Learned estimates of DFT results (not calculations):

compound	space group	system	functional	remark	result
Sr$_{3}$Ca$_{18}$P$_{3}$N$_{4}$	P2$_{1}$/c	-	ML-r2SCAN+rVV10	-	plasma frequency ω$_{p}$ 1.6 eV
ErTiTaO6	Pna21	-	ML-DFT-HSE06	4f levels left out	estimated band gap E$_{g}$ 4.9 eV
Zr$_{14}$Ge$_{7}$Pb$_{3}$O$_{48}$	Pm	-	ML-DFT-HSE06	-	electronic dielectric constant 4.4
Al$_{6}$SiO$_{12}$	Cm	-	ML-DFT-r2SCAN	without LO-TO splitting	highest Γ-point phonon frequency 1050 cm-1
VP on c-BN(110)	-	-	ML-r2SCAN with HSE06 band edges	this method failed a lab check	n-type Schottky barrier 3.1 eV
single-layer GaSe in contact with MoSi$_{2}$(110)	-	-	ML-r2SCAN+rVV10	-	rigid work of separation 0.6 J/m²
K$_{2}$CuF$_{5}$	P4/mmm	-	ML-DFT-r2SCAN	-	effective mass of holes 4 m0
Ni$_{5}$Ga$_{3}$/3C-SiC(110) Schottky junction	-	-	ML-r2SCAN with HSE06 band edges	this method failed a lab check	n-type Schottky barrier 0.7 eV
TlLuGeS$_{3}$ (001)	P2$_{1}$/m	-	ML-DFT-r2SCAN	-	valence band maximum below the vacuum level 4.4 eV
Ca7MgW16O48	C2/m	-	ML-r2SCAN+U	-	formation energy -2.4 eV/atom
Pb2As2SnTe2Se2S2	R-3m	(0001) surface	ML-r2SCAN+rVV10	-	valence band maximum below the vacuum level 5.2 eV
Y$_{0.5}$La$_{0.5}$ScO$_{3}$/KNbO$_{3}$ interface, coherently strained to (001)-oriented NaSbO$_{3}$	-	-	an ML model of a dielectric-dependent hybrid + spin-orbit coupling	this method failed a lab check	VBO (first layer − the second layer) 0.2 eV
V$_{2}$Cr$_{4}$Fe$_{3}$Ir$_{18}$	I-42m	-	ML-DFT-r2SCAN	-	G 172 GPa
GaSb/In$_{0.1875}$Al$_{0.75}$Ga$_{0.0625}$As$_{0.875}$Sb$_{0.125}$ interface, coherently strained to (001)-oriented Al$_{0.5625}$Ga$_{0.4375}$Sb	-	-	ML-HSE06 + spin-orbit coupling	this method failed a lab check	CBO (second layer − the first layer) 0.0 eV
amorphous Al$_{0.56}$Si$_{0.31}$Mg$_{0.13}$O$_{1.59}$	-	-	an ML model of a learned potential	-	density (d) 2.7 g/cc
NbGa$_{3}$B$_{2}$	Pm	-	ML-DFT-r2SCAN	-	estimated band gap E$_{g}$ 0.0 eV
Sc5Si3 on Si(110), with segregated O	-	-	ML-r2SCAN with HSE06 band edges	this method failed a lab check	n-type Schottky barrier 0.2 eV
amorphous SiO$_{2}$/HfO$_{2}$ stack with an oxide layer whose cations are 50% molybdenum and 50% phosphorus	-	-	ML-DFT-r2SCAN	a learned potential made the glass; this method failed a lab check; the HfO2 is largely crystalline	change in threshold voltage -0.36 V
GaP$_{0.1875}$As$_{0.8125}$/Si interface, coherently strained to (110)-oriented GaAs	-	-	ML-HSE06 + spin-orbit coupling	this method failed a lab check	CBO (second layer − the first layer) -0.5 eV
Ag3InTiO5	P21/m	-	ML-DFT-r2SCAN	-	formation energy -1.5 eV/atom
Na3CuF6	Ia-3	-	ML-r2SCAN+U	-	formation energy -2.5 eV/atom
NdSc(BO$_{3}$)$_{2}$	Pmmm	-	ML-DFT-r2SCAN	-	G 60 GPa
Ta$_{2}$O$_{5}$ (100)	Pmmn	-	ML-DFT-r2SCAN	-	valence band maximum below the vacuum level 6.9 eV
CaTi$_{12}$Mn$_{2}$Bi$_{6}$O$_{37}$	P2/c	evaluated at temperature T = 300 K	ML-r2SCAN+U	-	lattice thermal conductivity κ$_{l}$ in the absence of isotopic disorder 2.1 W m⁻¹ K⁻¹
amorphous Zn53La47 oxide	-	-	ML-r2SCAN+rVV10	a learned potential made the glass	mass per unit volume 6.0 g/cc
P6$_{3}$mc CdS(10-10) grown on P-4m2 AlInAs$_{2}$(100) [zincblende (110)]	-	-	ML-r2SCAN+rVV10	this method failed a lab check	interface separation energy 0.7 J/m²
Hg$_{0.1875}$Zn$_{0.8125}$S$_{0.8125}$Te$_{0.1875}$/MgSe$_{0.125}$S$_{0.875}$ interface, coherently strained to (001)-oriented MgS	-	-	ML-HSE06 + spin-orbit coupling	this method failed a lab check	VBO (first layer − the second layer) 1.5 eV
amorphous Hf81Ta19 oxide	-	-	ML-DFT-r2SCAN	a learned potential made the glass	dielectric constant κ (static) 19
amorphous Si77Ge9B7P7 oxide	-	-	ML-r2SCAN with HSE06's shift	a learned potential made the glass; this method failed a lab check	estimated E$_{Tauc}$ 6.6 eV
Zn2GaO2N	Cmc21	C on N's site	ML-r2SCAN with HSE06 band edges	further charges may be stable	(0/−1) CTL above the VBM 1.9 eV
NaGa2BiSb3As5	P1	-	ML-r2SCAN+rVV10	-	effective mass of holes 0.4 m0
ZnGeP$_{2}$	I-42d	bismuth dopant on a germanium site	ML-r2SCAN with HSE06 band edges	further charges may be stable	(+1/0) CTL above the VBM 1.0 eV